Al2CS (P-4m2, #115), interstitial hydrogen / ML-DD-RSH-CAM (remark: further charges may be stable) / (+/0) charge transition level above the VBM 1.3 eV
MgBr2 (0001) on Si (110) / ML-r2SCAN+rVV10 with HSE06 band edges / barrier height for holes going from MgBr2 to Si -2.7 eV
Pm-3m ScPt(110) on P31c Si3N4(10-10) / ML-r2SCAN+rVV10 with HSE06 band edges (remark: this method failed a lab check) / Ec − EF at the interface 3.8 eV
HfCuGa5 (P4/mmm, #123) / ML-DFT-r2SCAN / compression modulus 99 GPa